Approximate values: calculated results with some random noise added.

Method: approximate PBE0; property: pairing energy for Al_Si^- + Ti_Hf^- ⇌ (Al_Si–Ti_Hf)^2- (energy released on pairing); structure: the Al_Si–Ti_Hf center in HfSiO4 (No. 141); value: about -0.3 eV.
For the Ru (10-11) GB with C_i at site 3 in a 2× cell, the per-defect segregation energy expected from approximate r2SCAN (VASP, on a learned potential's structure, cutoff ev: 450, mesh ang: 32, semicore: True) is about -0.58 eV.
For a system consisting of the rhombohedral Ba3Nb2O8 (0001)/rhombohedral Al4C3 (0001) interface, the approximate r2SCAN+rVV10 with HSE06 band edges band offset VBM(Ba3Nb2O8) − VBM(Al4C3) is about -4.2 eV.
Turning to the magnesium–vacancy pair moving on the copper sublattice in fcc Cu (No. 225), the approximate r²SCAN vacancy formation energy (Evf) amounts to about 1.41 eV.
System: Bi replacing N at the interface between In0.25Ga0.75N and the GaN(0001) substrate (2.85 x 10^14 cm^-2); functional: approximate r²SCAN; energy of partitioning from GaN into In0.25Ga0.75N: -0.59 eV.
With the approximate HSE06 functional, the energy difference ΔE (Ge site in the bulk-like region of Si0.5Ge0.5 minus main interfacial site) for C in place of Ge or Si at the interface of Si0.5Ge0.5 on Si(110) (1.19×10¹⁴ per cm²) (remark: the alloy is an ordered stand-in) works out to about 0.11 eV.
For the ΔE_seg (Si0.5Ge0.5 bulk → interface) for Be in place of Ge or Si at the interface of Si0.5Ge0.5 on Si(110) (0.6×10¹⁴ per cm²) (remark: the alloy is an ordered stand-in), the approximate r²SCAN value is 0.08 eV.
We consider the As_Si–C_Si center in α-quartz SiO2 (remark: the host may rearrange around As_Si–C_Si(-1)), for which the approximate HSE06 metastable E_CBM - E(−/0) is 4.0 eV.
For monolayer MoS2 on Ir(111), we find the approximate r2SCAN+rVV10 ideal work of separation (unrelaxed) to be about 1.23 J/m^2.
Approximate r²SCAN E(0/+) - E_VBM for the In_Ga–V_N center in α-GaN: 2.1 eV.
